# Predictions of a model fitted to DFT (not first-principles results)

With ML-r2SCANh, we obtain for Ca₂Hf₆ZnO₁₅ (P2₁/c) a static dielectric constant κ of 20.9.

Calculations on La₄O₄S₃ (Amm2) with ML-r2SCAN yield a static dielectric constant κ of 17.7.

Calculations on NaGaBr₄ (P2₁/c) with ML-r2SCAN and r2SCAN+rVV10 yield a static dielectric constant κ of 5.41.

With ML-r2SCAN, we obtain for Ti₃Au₄Sn₄ (I4̄2m) a static dielectric constant κ of 25.5.

With ML-r2SCAN, we obtain for NaBa4Be2Zr2Bi6O18IF2 (P42nm) a static dielectric constant κ of 28.0.

With ML-r2SCAN0, we obtain for Lu₄Zn₃O₉ (Pnma) a static dielectric constant κ of 12.2.

With ML-PBE0, we obtain for HfSnO4 (Pmc21) a static dielectric constant κ of 14.5.

With ML-r2SCAN, we obtain for LaB₃O₆ (Ibam) a static dielectric constant κ of 9.0.

Calculations on ordered AlI₁.₅Br₁.₅ (R3̄m) with ML-r2SCAN and r2SCAN+rVV10 yield a static dielectric constant κ of 4.71.

With ML-r2SCAN, we obtain for Ca4GdO(BO3)3 (Cm) a static dielectric constant κ of 10.7.

With ML-PBEsol+U, we obtain for MgZn3Ti4O12 (R3) a static dielectric constant κ of 31.6.

With ML-r2SCAN and r2SCAN+rVV10, we obtain for RbAuBr₄ (P2₁/c) a static dielectric constant κ of 6.14.

Calculations on Mg₂Al₃TiS₈ (R3̄m) with ML-r2SCANh yield a static dielectric constant κ of 10.6.

Calculations on Ba4Be2GeSi3O14 (Cm) with ML-r2SCAN yield a static dielectric constant κ of 8.9.

Calculations on CaAg₂SnS₄ (I222) with ML-r2SCAN yield a static dielectric constant κ of 14.7.

With ML-r2SCAN0, we obtain for Li7BeSiAsO5 (P-1) a static dielectric constant κ of 9.3.